Surrogate-model predictions

Within ML-HSE06, the Li_Ga-Na_Ga pair in zinc-blende GaSb (space group F-43m) is found to have an energy released by the reaction Li_Ga(-2) + Na_Ga(0) + 2 h⁺ → Li_Ga–Na_Ga(0) of 0.46 eV.
Within ML-estimated HSE06, Zn on the Hf sublattice as a nearest neighbour of La on the Hf sublattice in HfZrO4 (space group Pc) (an ordered alloy) is found to have a binding energy (attraction positive) for La_Hf(-1) + Zn_Hf(-2) → La_Hf–Zn_Hf(-3) of -0.03 eV.
The 1NN complex of Ni on the Hf sublattice with La at a site normally held by Hf in monoclinic HfO2 (space group P21/c) was studied in surrogate HSE06, where its pair binding energy at total charge +1 equals 1.05 eV.
Within ML-HSE06, a nearest-neighbor pair of magnesium on the gallium site and carbon replacing an arsenic atom in zinc-blende GaAs is found to have an association energy for C_As(-1) + Mg_Ga(-1) → C_As–Mg_Ga(-2) of -0.15 eV.
Within ML-HSE06, the Si_Al-Ni_i complex in zinc-blende AlAs is found to have a binding energy for all-neutral constituents of 0.13 eV.
Within ML-HSE06, a nearest-neighbor pair of a Cu_i interstitial and an aluminum atom occupying a silicon site in 4H-SiC is found to have a binding energy (positive if they attract) (between neutral defects) of 3.41 eV.
Within ML-HSE06, the 1NN complex of substitutional Sb on the Ge site with F at an interstitial site in zinc-blende SiGe (an ordered alloy) is found to have a binding energy with the Fermi level at the conduction band's bottom of 0.45 eV.
Nb on Ge's site next to Si on Ge's site in α-quartz GeO2 was studied in ML-estimated HSE06, where its binding energy when E_F lies at mid-gap equals 0.08 eV.
Mg replacing a Ca atom paired with an O atom occupying a F site in fluorite CaF2 was studied in ML-estimated HSE06, where its pair binding energy at total charge +1 equals 0.46 eV.
Mg substituting for Cu next to P in place of one Cu atom in Cu2O (space group Pn-3m) was studied in ML-HSE06, where its binding energy (Fermi level at the valence band's top) equals -1.09 eV.
Within estimated HSE06, Si at a site normally held by P as a nearest neighbour of interstitial C in 3C-GaP is found to have an energy gain upon Si_P(-1) + C_i(0) → Si_P–C_i(-1) of 0.61 eV.
The Te_O substitutional defect paired with the Al vacancy at nearest-neighbour distance in θ-Al2O3 was studied in ML-HSE06, where its binding energy (positive if they attract) (between neutral defects) equals 6.37 eV.